| formula | space group | method | result |
|---|---|---|---|
| monoclinic Na3Cd2OsO6 | C2/m, #12 | ML-DFT (r2SCAN) | high-frequency relative permittivity 4.60 |
| tetragonal Sr4SnSe5 | I4, #79 | ML-DFT (r2SCAN) | high-frequency dielectric constant ε_∞ (r2SCAN) 5.94 |